{"formula": "amorphous Pb0.76Si0.2Ti0.04O1.24", "xc": "ML-r2SCAN+rVV10", "remark": "a learned potential made the glass", "average cation coordination number": 4.52}
{"formula": "amorphous La0.54Si0.26Ba0.13Ge0.07O1.6", "xc": "ML-r2SCAN+rVV10", "remark": "a learned potential made the glass", "average cation coordination number": 6.07}